ML-r²SCAN predicts that a film of HfTi on a-ZrO$_{2}$ (remark: a learned potential made the glass; this method failed a lab check) has a Φ$_{m}$,eff of 3.73 eV.

ML-r²SCAN gives Y3Bi on amorphous HfO2 (remark: a learned potential made the glass; this method failed a lab check) a Φ$_{m}$,eff of 3.24 eV.

ML-r²SCAN predicts that a film of ZrW on a-SiO$_{2}$ (remark: a learned potential made the glass; this method failed a lab check) has a Φ$_{m}$,eff of 3.66 eV.

ML-r²SCAN gives crystalline Zr3WN4 on amorphous HfO2 (remark: a learned potential made the glass; this method failed a lab check) a Φ$_{m}$,eff of 3.95 eV.